Properties predicted by machine learning for real and hypothetical materials (not calculations).

Calculations on the CaHf₀.₂₅Ti₀.₇₅O₃/SrSnO₃ heterojunction grown on SrTiO₃(001) with an ML model of a dielectric-dependent hybrid with spin–orbit coupling (remark: this method failed a lab check) yield a hole barrier from the first layer into the second of 0.7 eV. Calculations on the β-Al₁.₅In₀.₂₅Ga₀.₂₅O₃/β-Al₀.₂₅In₀.₂₅Ga₁.₅O₃ heterojunction grown on β-In₀.₂₅Ga₁.₇₅O₃(001) with an ML model of a dielectric-dependent hybrid with spin–orbit coupling (remark: this method failed a lab check) yield a hole barrier from the first layer into the second of -0.3 eV. With an ML model of a dielectric-dependent hybrid with spin–orbit coupling, we obtain for LaAl0.75Lu0.25O3/SrZr0.5Ti0.5O3 on La0.5Y0.5ScO3(001) (remark: this method failed a lab check) a hole barrier from the first layer into the second of 0.4 eV. Calculations on the PbZrO₃/KTaO₃ heterojunction grown on KNbO₃(001) with an ML model of a dielectric-dependent hybrid with spin–orbit coupling (remark: this method failed a lab check) yield a hole barrier from the first layer into the second of 1.0 eV. Calculations on β-Al1.5In0.5O3/β-Al1.25Ga0.75O3 on β-AlIn0.25Ga0.75O3(001) with an ML model of a dielectric-dependent hybrid with spin–orbit coupling (remark: this method failed a lab check) yield a hole barrier from the first layer into the second of 0.0 eV. Calculations on the SrHfO₃/PbZr₀.₂₅Ti₀.₇₅O₃ heterojunction grown on KNbO₃(001) with an ML model of a dielectric-dependent hybrid with spin–orbit coupling (remark: this method failed a lab check) yield a hole barrier from the first layer into the second of -1.4 eV. With an ML model of a dielectric-dependent hybrid with spin–orbit coupling, we obtain for the β-(Al₀.₆₂₅Ga₀.₃₇₅)₂O₃/β-(In₀.₁₂₅Ga₀.₈₇₅)₂O₃ heterojunction grown on β-Al₀.₅Ga₁.₅O₃(−201) (remark: this method failed a lab check) a hole barrier from the first layer into the second of -0.5 eV. With an ML model of a dielectric-dependent hybrid with spin–orbit coupling, we obtain for CaGeO3/PbTiO3 on CaTiO3(001) (remark: this method failed a lab check) a hole barrier from the first layer into the second of -1.8 eV. With an ML model of a dielectric-dependent hybrid with spin–orbit coupling, we obtain for the β-Ga₂O₃/β-Al₀.₇₅In₀.₅Ga₀.₇₅O₃ heterojunction grown on β-AlGaO₃(010) (remark: this method failed a lab check) a hole barrier from the first layer into the second of -0.1 eV. Calculations on β-In0.5Ga1.5O3/β-Ga2O3 on β-Al1.25In0.5Ga0.25O3(−201) with an ML model of a dielectric-dependent hybrid with spin–orbit coupling (remark: this method failed a lab check) yield a hole barrier from the first layer into the second of 0.3 eV. With an ML model of a dielectric-dependent hybrid with spin–orbit coupling, we obtain for β-Al1.25Ga0.75O3/β-Al0.25In0.25Ga1.5O3 on β-Ga2O3(−201) (remark: this method failed a lab check) a hole barrier from the first layer into the second of -0.4 eV. With an ML model of a dielectric-dependent hybrid with spin–orbit coupling, we obtain for the β-AlGaO₃/β-(In₀.₁₂₅Ga₀.₈₇₅)₂O₃ heterojunction grown on β-Al₁.₂₅In₀.₅Ga₀.₂₅O₃(010) (remark: this method failed a lab check) a hole barrier from the first layer into the second of 0.0 eV. Calculations on AgTaO3/LaAlO3 on PbTiO3(001) with an ML model of a dielectric-dependent hybrid with spin–orbit coupling (remark: this method failed a lab check) yield a hole barrier from the first layer into the second of 0.6 eV. Calculations on the BaZr₀.₅Sn₀.₅O₃/La₀.₅Bi₀.₅LuO₃ heterojunction grown on SrZr₀.₅Ti₀.₅O₃(001) with an ML model of a dielectric-dependent hybrid with spin–orbit coupling (remark: this method failed a lab check) yield a hole barrier from the first layer into the second of -1.5 eV. Calculations on the AgTaO₃/KTa₀.₅Sb₀.₅O₃ heterojunction grown on BaHf₀.₂₅Ti₀.₇₅O₃(001) with an ML model of a dielectric-dependent hybrid with spin–orbit coupling (remark: this method failed a lab check) yield a hole barrier from the first layer into the second of 0.9 eV. With an ML model of a dielectric-dependent hybrid with spin–orbit coupling, we obtain for the LaGa₀.₇₅Sc₀.₂₅O₃/PbTiO₃ heterojunction grown on La₀.₅Bi₀.₅GaO₃(001) (remark: this method failed a lab check) a hole barrier from the first layer into the second of -1.3 eV.